rhombohedral RbLaO2(0001)/orthorhombic Ba5Sb4(001) was studied in ML-r²SCAN+rVV10 with HSE06 band edges, where its VBO (RbLaO2 relative to Ba5Sb4) equals -2.21 eV.